Surrogate-model predictions

Task: estimate the ML-estimated HSE06 result for the nearest-neighbour pair of the Fe_i defect and C at an interstitial site in silicon.
Answer: fixed-charge binding energy for C_i(-1) + Fe_i(0) → C_i–Fe_i(-1) 1.47 eV

Q: What does ML-HSE06 give for Be on Hf's site next to interstitial Co in HfSiO4 (I41/amd)?
A: The binding energy (positive if they attract) (Be_Hf(0) + Co_i(+2) → Be_Hf–Co_i(+2)) is 2.99 eV.

Task: estimate the ML-HSE06 result for nitrogen at an oxygen site next to an extra, interstitial carbon atom in monoclinic ZrO2.
Answer: binding energy in the neutral charge state 2.76 eV

Q: What does estimated HSE06 give for substitutional Nb on the La sublattice beside a N atom occupying an O site in rhombohedral LaAlO3?
A: The binding energy for all-neutral constituents is 2.7 eV.

Q: What does ML-estimated HSE06 give for the 1NN complex of one S atom in place of a host Se atom with one O atom in an interstitial position in bulk 2H-WSe2?
A: The energy lowering upon pairing, S_Se(0) + O_i(0) → S_Se–O_i(0) is 0.28 eV.

Q: What does ML-estimated HSE06 give for substitutional Au on the Si sublattice paired with F in place of one Si atom in SiGe, ordered as zinc blende (the real alloy is random)?
A: The association energy for Au_Si(0) + F_Si(+2) → Au_Si–F_Si(+2) is 1.09 eV.

Q: What does surrogate HSE06 give for Si substituting for Hf paired with a Mn interstitial in polar orthorhombic HfO2?
A: The binding energy for all-neutral constituents is 1.2 eV.

Task: estimate the surrogate HSE06 result for a complex of a carbon atom occupying a nitrogen site and fluorine replacing a nitrogen atom in bulk hexagonal BN.
Answer: binding energy for E_F pinned at the conduction band's bottom 0.16 eV

Task: estimate the ML-predicted HSE06 result for the nearest-neighbour configuration of substitutional Se on the O site and Ba occupying one La site in hexagonal La2O3.
Answer: binding energy (positive if they attract) (Ba_La(-1) + Se_O(+4) → Ba_La–Se_O(+3)) 1.08 eV

Q: What does estimated HSE06 give for B on the Si sublattice and the C interstitial on neighbouring sites in alpha-quartz SiO2 (P3221)?
A: The energy lowering upon pairing, B_Si(-1) + C_i(0) → B_Si–C_i(-1) is 1.03 eV.

Q: What does surrogate HSE06 give for O on C's site next to interstitial N in cubic diamond (C)?
A: The binding energy (positive if they attract) (Fermi level at the conduction band's bottom) is 2.52 eV.

Task: estimate the ML-estimated HSE06 result for a complex of Lu substituting for Zn and Te on the Se site in zinc-blende ZnSe.
Answer: binding energy (positive if they attract) (Lu_Zn(+1) + Te_Se(0) → Lu_Zn–Te_Se(+1)) 0.06 eV

Task: estimate the ML-predicted HSE06 result for P on O's site next to interstitial N in hexagonal GeO2.
Answer: fixed-charge binding energy for P_O(+1) + N_i(+1) → P_O–N_i(+2) 2.57 eV

Q: What does surrogate HSE06 give for the nearest-neighbour pair of substitutional O on the Zr site and the C interstitial in zircon, ZrSiO4?
A: The reaction energy gain for O_Zr(-2) + C_i(0) → O_Zr–C_i(-2) is 4.98 eV.

Task: estimate the surrogate HSE06 result for the F_S-Na_Mo pair in bulk 2H-MoS2.
Answer: energy released by the reaction F_S(+1) + Na_Mo(-1) → F_S–Na_Mo(0) 2.15 eV

Q: What does ML-HSE06 give for Al on Ga's site next to As on Ga's site in zinc-blende GaAs?
A: The binding energy of the 0 complex is 0.08 eV.

Q: What does ML-estimated HSE06 give for a nearest-neighbor pair of Ga on the Al site and an As atom occupying a N site in wurtzite AlN?
A: The equilibrium binding energy at mid-gap is 0.14 eV.

Task: estimate the ML-HSE06 result for F on O's site next to Ti on Al's site in θ-Al2O3.
Answer: binding energy of the neutral pair 1.77 eV

Task: estimate the ML-HSE06 result for the Sb-on-Sn substitution as a nearest neighbour of the K_i defect in rutile SnO2 (P42/mnm).
Answer: binding energy in the neutral charge state -0.34 eV

Q: What does ML-HSE06 give for Hf on the Si sublattice and one Fe atom in an interstitial position on neighbouring sites in β-Si3N4?
A: The binding energy for all-neutral constituents is 0.62 eV.

Q: What does surrogate HSE06 give for a single As atom replacing W paired with Cl on the S sublattice at nearest-neighbour distance in 2H-WS2 (P63/mmc)?
A: The binding energy (positive if they attract) (As_W(-1) + Cl_S(+1) → As_W–Cl_S(0)) is 0.89 eV.

Task: estimate the estimated HSE06 result for Fe on Hf's site next to interstitial K in HfZrO4 (Pc) (an ordered alloy).
Answer: pair binding energy (Fe_Hf(+1) + K_i(+1) → Fe_Hf–K_i(+2)) 0.24 eV

Task: estimate the ML-HSE06 result for Sc on the In site paired with interstitial F in bixbyite In2O3 (Ia-3).
Answer: pair binding energy at total charge +1 0.57 eV

Q: What does estimated HSE06 give for an extra N atom between lattice sites and Be on the Ca sublattice side by side in fluorite CaF2?
A: The binding energy (positive if they attract) (Be_Ca(0) + N_i(0) → Be_Ca–N_i(0)) is 0.92 eV.